Properties predicted by machine learning (not calculations):

We ran ML-r²SCAN shifted to the HSE06 gap on Ag<sub>4</sub>ClN (space group R-3m, #166) and found that its Δn(λ → ∞) is 0.143.